Machine-learning estimates, not calculations

[surrogate DFT (r2SCAN)] bixbyite diindium trioxide, vacancy-assisted diffusion of substitutional tungsten on indium sites, neutral charge state: migration barrier = 3.09 eV
[ML-DFT (r2SCAN)] 4H-carborundum, vacancy-assisted diffusion of substitutional lanthanum on silicon sites, 2- charge state: migration barrier = 3.68 eV